Surrogate-model predictions

Formula & Theory & Remark & Work of separation [J/m²] \\
\hline
PdAs$_{2}$(100) on SrSe(100) & ML-r²SCAN+rVV10 & this method failed a lab check: work of separation & 0.6 \\
Fm-3m Co(100) on P21/m ZrS3(001) & ML-r²SCAN+rVV10 & this method failed a lab check: work of separation & 2.1 \\
NiAl(110) on LaCuOS(001) & ML-r²SCAN+rVV10 & this method failed a lab check: work of separation & 1.71 \\
LiF(100) on Cu$_{2}$CdSiTe$_{4}$(001) & ML-r²SCAN+rVV10 & - & 0.26 \\
YN(100) on RbAlF$_{4}$(001) & ML-r²SCAN+rVV10 & - & 0.24 \\
Fd-3m ZrMo2(111) on C2/c Ta2O5(100) & ML-r²SCAN+rVV10 & this method failed a lab check: work of separation & 2.55 \\
hexagonal NbN(10$\bar{1}$0) on SnO(001) & ML-r²SCAN+rVV10 & this method failed a lab check: work of separation & 0.37 \\
ZrS(001) on Ba$_{2}$ZrO$_{4}$(001) & ML-r²SCAN+rVV10 & this method failed a lab check: work of separation & 0.43 \\
Fm-3m Au(111) on C2/m NbAs2(10-1) & ML-r²SCAN+rVV10 & - & 1.56 \\
Cu$_{2}$O(110) on FeSi(110) & ML-r²SCAN+rVV10 & - & 2.72 \\
CoPt(100) on Te$_{2}$O$_{5}$(001) & ML-r²SCAN+rVV10 & this method failed a lab check: work of separation & 1.82 \\
NiTe$_{2}$(0001) on SrSn(010) & ML-r²SCAN+rVV10 & - & 1.03 \\